Surrogate-model predictions

Compound; Space group; Case; Theory; Result
Cu; Fm-3m; Zn migration by the vacancy mechanism, fcc, on Cu's site, paired with a vacancy of Cu; ML-estimated r2SCAN; energy barrier for diffusion (excluding formation) 0.82 eV
tetragonal ZrO2; -; mobile interstitial Hf with charge +4; estimated r2SCAN; long-range migration barrier 2.56 eV
BeO; P63mc; 0 state of Pt atom at an interstitial site, wurtzite; estimated r2SCAN; kinetic barrier to long-range diffusion 1.11 eV
TiC; -; Pd_Ti–V_Ti pair, rock-salt; surrogate r2SCAN; rate-limiting migration barrier 4.85 eV
3C-SiC; -; Ni_int(+1); ML-estimated r2SCAN; hopping barrier for long-range diffusion 1.91 eV
SiO2; P3221; vacancy-assisted S on O sites (with V_O) carrying total charge -2, α-quartz; ML-estimated r2SCAN; activation energy for migration 4.94 eV
Si2N2O; Cmc21; interstitial W in charge state 0, orthorhombic; surrogate HSE06; migration energy 0.96 eV
bulk 2H-MoS2; -; vanadium hopping between interstitial positions, triply positive; estimated hybrid DFT (HSE06); migration barrier 1.37 eV
bixbyite Sc2O3; -; vacancy-assisted F on O sites (with V_O) carrying total charge +3; surrogate HSE06; migration barrier 1.07 eV
Nb; Im-3m; B substituting Nb and migrating via a Nb vacancy, bcc; surrogate r2SCAN; migration energy 1.2 eV
SrTiO3; I4/mcm; F_int in charge state -1, tetragonal; ML-predicted r2SCAN; migration energy 1.01 eV
C54 TiSi2; -; Cl on Ti moving with a neighbouring V_Ti; ML-predicted r2SCAN; migration barrier 3.71 eV
CoSi2; Fm-3m; Y_Si + V_Si complex, fluorite-type; ML-estimated r2SCAN; kinetic barrier to long-range diffusion 2.46 eV
Y2O3; Ia-3; interstitial B atoms carrying total charge +3, bixbyite; surrogate r2SCAN; hopping barrier for long-range diffusion 2 eV
diamond-cubic Si; -; vanadium hopping between interstitial positions, singly positive; ML-DFT (r2SCAN); migration barrier 1.29 eV
Ag; -; In substituting Ag and migrating via a Ag vacancy, fcc; estimated r2SCAN; migration barrier 0.68 eV
La2O3; P-3m1; Zr interstitial carrying total charge 0, hexagonal; ML-predicted r2SCAN; long-range migration barrier 1.14 eV
bcc Ta; -; O_Ta–V_Ta pair; ML-predicted r2SCAN; long-range migration barrier 0.98 eV
zinc-blende CdTe; -; Hf(Cd) diffusing via V(Cd) in charge state -2; estimated r2SCAN; kinetic barrier to long-range diffusion 1.5 eV
Ge; -; diffusing Hf interstitials with charge +1, diamond-cubic; ML-r2SCAN; migration enthalpy 2 eV
GaN; -; Ag atom at an interstitial site carrying total charge +2, wurtzite; ML-r2SCAN; migration enthalpy 0.81 eV
Al2O3; -; C_O-V_O pair in charge state +2, θ-phase; ML-estimated r2SCAN; long-range migration barrier 2.53 eV
Y3Al5O12; Ia-3d; Se migration by the vacancy mechanism, garnet, on O's site, paired with a vacancy of O, charge 0; estimated HSE06; migration barrier 3.81 eV
In2O3; -; vacancy-mediated Ga_In (V_In partner) [-3], bixbyite; ML-predicted r2SCAN; hopping barrier for long-range diffusion 2.09 eV
TaN; P-6m2; Ca migration by the vacancy mechanism, WC-type, on N's site, paired with a vacancy of N; ML-r2SCAN; energy barrier for diffusion (excluding formation) 4.48 eV
NiSi2; Fm-3m; substitutional Ga on the Si sublattice diffusing with a Si vacancy, fluorite-type; ML-predicted r2SCAN; rate-limiting migration barrier 1.77 eV
β-Si3N4; -; Fe_i in the +2 charge state; ML-predicted HSE06; migration barrier 0.38 eV
wurtzite ZnO; -; +3 state of Co_i; surrogate HSE06; migration enthalpy 1.25 eV
Ga2O3; -; +2 state of vacancy-mediated Te_O (V_O partner), β-phase; surrogate HSE06; energy barrier for diffusion (excluding formation) 2.8 eV
GaP; F-43m; vanadium migration by the interstitial mechanism, zinc-blende, charge 0; ML-estimated r²SCAN; migration barrier 1.17 eV
InGaAs2; -; interstitial Ti atoms in charge state +3, ordered zinc-blende; estimated r2SCAN; kinetic barrier to long-range diffusion 1.26 eV
rhombohedral LiTaO3; -; Nb interstitial in the +1 charge state; surrogate r2SCAN; long-range migration barrier 1.81 eV